# Properties predicted by machine learning for possibly hypothetical materials (not simulated directly)

FeTaO4 in Pnna, (010) surface by an ML model of the study of adsorption in HSE06+D4 (starting from r2SCAN's structures) → H* adsorption energy ΔE_ads (hybrid DFT, HSE06+D4) -0.44 eV
K₃InAs₂ in C2/c, Nd-for-K substitution (Nd_K) by ML-r2SCAN+rVV10 with HSE06 band edges (remark: further charges may be stable; 4f levels left out) → (0/-) CTL above the VBM 1.24 eV
R-3m HgIn(01-12) on Ibam Na3AgO2(110) by ML-r2SCAN+rVV10 (remark: this method failed a lab check) → separation work 1.01 J/m2
K₃Y₂ScS₆ in C2/m by ML-r²SCAN → ε_inf 4.65
Zr₁₄.₉Ti₁₃.₅La₃Hf₂.₄O₆₆.₂ glass by ML-r2SCAN+rVV10 (remark: a learned potential made the glass) → Young's modulus 126 GPa
Rb₃LaNb₂Te₂Se₆ in Aea2, temperature: 300 by ML-r²SCAN → isotopically pure average lattice thermal conductivity at 300 K (r2SCAN, BTE) 0.298 W/m-K
Pt3Ca on amorphous HfO2 by ML-r²SCAN (remark: a learned potential made the glass) → unrelaxed Wad 2.40 J/m2
amorphous ZrO₂/largely disordered TiNb interface, interfacial oxygen 4.5 nm⁻² by ML-r²SCAN (remark: a learned potential made the glass; this method failed a lab check) → effective workfunction Φ_eff 3.65 eV
PtO₂(010) [Pnnm] grown on PbSe(110) [Fm-3m] by ML-r2SCAN+rVV10 with HSE06 band edges → valence band discontinuity ΔEv (positive if higher in the film) -1.08 eV
Tm2LuFe3O9 in P1 by ML-r2SCAN+U → shear elastic modulus 84 GPa
PbZr₇O₁₆ in Fm-3m, (331) slab by ML-r²SCAN → surface energy γ 1.24 J/m2
bilayer ZnAl2S4 by ML-r2SCAN+rVV10 (remark: this method failed a lab check) → interfacial work of separation 0.449 J/m2
AuSn(10-11) [P6₃/mmc]/Sb₂Te₃(0001) [R-3m] junction by ML-r2SCAN+rVV10 (remark: this method failed a lab check) → separation work 0.62 J/m2
TaAl3 on ZnSe(001) by ML-r2SCAN with HSE06 band edges (remark: this method failed a lab check) → n-type Schottky barrier 0.67 eV
Sr₃GaN₃(0001) [P6₃/m] grown on Cu₂ZnSnS₄(001) [I-4], coincidence cell 2 by ML-r2SCAN+rVV10 with HSE06 band edges → valence band discontinuity ΔEv (positive if higher in the film) -0.34 eV
CdZnO (Cd content 6.25%)/InAlN (In content 25%) heterojunction grown on In₀.₃₇₅Ga₀.₆₂₅N(0001) by ML-HSE06+SOC (remark: this method failed a lab check) → conduction band discontinuity ΔEc (positive if higher in the second layer) 0.63 eV